# Neural-network predictions

Within ML-DFT (r2SCAN), Cu₂SiTeSeS (C2, No. 5) (remark: without LO-TO splitting) is found to have a highest phonon wavenumber at q = 0 (without LO–TO splitting) of 457 cm^-1. Rb₄Dy₃BiTe₈ (P6₃/mmc, No. 194) was studied in ML-hybrid DFT (HSE06) (remark: 4f levels left out), where its predicted electronic band gap equals 2.1 eV. Within ML-r2SCAN+rVV10, In₉Te₃₆Se₅₅ glass (at.%) (remark: a learned potential made the glass) is found to have an energy of formation of -0.1 eV per atom. Mg3Cu8O11 (Pmmn) was studied in ML-r2SCAN+U+rVV10, where its bulk modulus B0 equals 131 GPa. Within ML-r2SCAN+rVV10, the (100) surface of MgSe (Pmmn) is found to have a specific surface energy of 0.4 J m⁻². monolayer Bi₂Se₃ contacted by Co(0001) was studied in ML-r2SCAN+rVV10, where its unrelaxed interfacial cleavage energy equals 1.9 J m⁻². A H interstitial defect in ordered Sb₂Te₁.₅S₁.₅ (Pmc2₁, No. 26) was studied in an ML model of the study of a defect (r2SCAN+rVV10, against HSE06's band edges) (remark: further charges may be stable), where its mid-gap defect formation energy in the most favourable chemical-potential limit equals 0.8 eV. Within ML-r2SCAN with HSE06 band edges, the MgPd/Si(110) contact, with Cl segregation (remark: this method failed a lab check) is found to have a ΦBn of 0.5 eV.